# Predictions of a model fitted to DFT for materials that may not exist (not first-principles results)

When monoclinic Al3AgAs2S2 (Cm) is calculated with ML-r²SCAN (remark: without LO-TO splitting), the highest Γ-point phonon frequency is 447 cm-1.
We ran ML-r2SCAN+rVV10 on orthorhombic MgSr2As2 (Cmc21) (at 300 K) and found that its κ_lat without phonon-isotope scattering is 2.9 W m-1 K-1.
When Ti vacancy in TiO2(CO2) (P-1) is calculated with ML-HSE (remark: further charges may be stable), the (0/1−) defect level above the top of the valence band is 1.9 eV.
When a-Zn0.53Zr0.47O1.47 is calculated with ML-r2SCAN+rVV10 (remark: a learned potential made the glass), the formation energy per atom is -2.8 eV/atom.
When amorphous Al80Y11N9 is calculated with ML-r²SCAN (remark: a learned potential made the glass), the formation energy per atom is -0.2 eV/atom.
When a-Ge0.05Te0.31S0.64 is calculated with ML-r2SCAN+rVV10 (remark: a learned potential made the glass), the elastic modulus is 14 GPa.
We ran ML-r2SCAN+U on a (11-1)-oriented surface of monoclinic NiTaO3 (C2) (from the bulk band edges) and found that its ionization potential is 5.1 eV.
When a LaScO3/La0.5Y0.5ScO3 heterostructure on YLuO3(001) is calculated with an ML model of a dielectric-dependent hybrid with spin–orbit coupling (remark: this method failed a lab check), the CBO (La0.5Y0.5ScO3 relative to LaScO3) is 0.1 eV.
When a (001)-oriented surface of monoclinic Au5Gd2B4 (C2/m) is calculated with an ML model of the study of adsorption in HSE06 (starting from r2SCAN+rVV10's structures), the adsorption energy E_ads of CO calculated with the HSE06 hybrid functional is -0.8 eV.
We ran ML-r2SCAN+rVV10 on a (0001)-oriented surface of rhombohedral KSbSe2 (R-3m) (from the bulk band edges) and found that its ionization potential is 2.1 eV.
When triclinic TlMgLaSr2O12F (P-1) is calculated with ML-r²SCAN, the hole effective mass mp* is 7 m_e.
When Hg solute in hcp Co at 750 K is calculated with ML-r²SCAN, the free energy change per solute atom on segregation from the bulk to grain boundaries is -0.6 eV.
We ran ML-r²SCAN on 6H-SiC(0001) covered by CuZn and found that its interface energy per unit area is 1.9 J/m^2.
When amorphous H65Si35 at 2.137 g/cm³ is calculated with ML-r2SCAN+rVV10 (remark: a learned potential made the glass), the elastic modulus is 81 GPa.
We ran ML-r²SCAN on tetragonal Cd4Mg4Se3S5 (P-4m2) and found that its total (electronic + ionic) dielectric constant is 8.
We ran ML-r2SCAN+rVV10 with HSE06 band edges on Mg replacing Cu in monoclinic CuLaSeS (P21/c) (remark: further charges may be stable) and found that its (1+/0) defect level above the top of the valence band is 1.6 eV.
When tetragonal NbO2(100) on top of cubic GaAs(110) is calculated with ML-r2SCAN+rVV10 with HSE06 band edges, the VBO (NbO2 relative to GaAs) is -0.5 eV.
When La3Ga2P (Cmmm) is calculated with ML-HSE, the predicted band gap is 0.0 eV.
We ran ML-r²SCAN on tetragonal Al2Cu4VMg (P4/mmm) and found that its modulus of elasticity in shear is 60 GPa.
When BaCa2PtO5 (Immm) is calculated with ML-r²SCAN (remark: without LO-TO splitting), the highest Γ-point phonon frequency is 706 cm-1.
When triclinic MgTlSe2O6Cl (P-1) is calculated with ML-HSE, the high-frequency dielectric constant is 3.2.
We ran ML-r²SCAN on a (010)-oriented surface of monoclinic InY3S6 (C2/c) and found that its ionization potential is 6.1 eV.
We ran ML-r2SCAN+D3 on amorphous Ge33Al12Te55 (remark: a learned potential made the glass) and found that its formation energy per atom is -0.1 eV/atom.
When orthorhombic PtIrB2 (Pmma) is calculated with ML-r²SCAN, the predicted band gap is 0.0 eV.
We ran ML-r2SCAN+rVV10 on a tetragonal KN3(001)/cubic La2Hf2O7(110) stack (remark: this method failed a lab check) and found that its work of separation W_sep is 0.6 J/m^2.
When Ge/Si0.71875Ge0.28125 on Si(001) is calculated with ML-HSE06 with spin–orbit coupling (remark: this method failed a lab check), the VBO (Ge relative to Si0.71875Ge0.28125) is 0.8 eV.
We ran ML-r2SCAN+rVV10 on a-AlSiOxNy (Al:Si = 61:39, O:N = 35:65) (remark: a learned potential made the glass) and found that its volumetric mass density is 3.1 g/cc.
When a (110)-oriented surface of tetragonal Ti2Zn2SrSi4 (P-4) is calculated with ML-r²SCAN, the work function Φ is 3.7 eV.
When orthorhombic Sr2As2O7 (Pnma) is calculated with ML-HSE06 with spin-orbit coupling where it matters, over all directions, the electron effective mass m* is 0.5 m_e.
When Y4Sc2Mo6C7 (P-3m1) is calculated with ML-r²SCAN, the direction-averaged coefficient of linear thermal expansion (CLTE) at room temperature is 6 ×10⁻⁶ K⁻¹.
When La interstitial migration in cubic Ti3La2O9 (I23) (ion charge: 2, path: the easiest) is calculated with ML-r2SCAN on a learned potential's paths, the diffusion barrier is 2.4 eV.
When a neutral Te vacancy in Zr6Sn6Te11Se3 (P-31c) (Te-rich) is calculated with ML-r²SCAN, the energy of formation is 2.5 eV.